Estimates, from a fitted model

Columns: ML-estimated forbidden gap [eV]; ML-estimated thermal conductivity [W/m·K]; ML-estimated highest optical mode frequency [wavenumbers]
AlAgTe₀.₅S₁.₅ is 2.88 0.65 440
SrB₂O₆ is 5.70 4.12 1400
Be₀.₄Ni₀.₆O is 3.97 14.7 780
Cs₁.₆Rb₂.₄SSe₄HO₀.₅ is 1.99 0.381 1100
Ag3As0.14Sb0.86S3 is 1.95 0.284 340
Al₂GaSb₃ is 1.35 16.3 330
Ce₂Zr₂O₇ is 3.00 2.53 670
Fe₂CuB₂Te₇ is 0.30 1.90 580
Y₂SrS₄ is 3.04 2.23 330
Zn₀.₃₆Cd₀.₆₄Se is 1.99 3.21 220
In₀.₈₃₁₆Ga₀.₀₀₈₄Te is 0.63 0.59 160
NaDyScP₂HO₉ is 6.24 2.39 1700
Cr₂SnO₄ is 2.07 3.60 670
BaNaInS₃ is 3.16 1.11 330
Cu₃TaO₂.₀₅Se₁.₉₅ is 2.31 2.02 630
Al0.6Ga0.4As0.8P0.2 (R3m) is 2.13 12.2 420
Ta₂Cu₃O₈ is 2.53 3.61 840
ZnBi₀.₁Sb₁.₉MoO₇ is 3.17 1.34 920
BaIn₂Se₂S₂ is 2.78 1.02 330
RbSc0.75Cr0.25Te2O6 is 2.82 1.19 810
Cr₀.₀₂In₁.₉₈HgS₄ is 1.76 1.75 340
Ca₂.₉₂Sr₀.₀₈N₂ is 1.78 3.30 520
HfTaSn₂Pt₂ (Pmn2₁) is 0.96 3.88 210
K₂SnTeO₆ is 3.31 6.7 790
MgH8I2C2O2N4 is 4.59 1.28 3700
Ca₀.₉₇Sr₀.₀₃Ta₄O₁₁ is 4.53 3.06 910
Ce₀.₄₃Gd₀.₅₇O₁.₉ is 3.19 6.5 560
TiBr₀.₉Cl₀.₁O is 1.92 3.10 630
Sn₀.₉₉₆₆Te₀.₈₅Se₀.₁₅ is 0.22 1.45 75
BaAl₂Cu₃SnS₉ is 1.81 0.85 480
PSe₂₄I₃ (R3m) is 1.88 0.64 410
ErBiMo₂O₉ is 2.83 1.47 920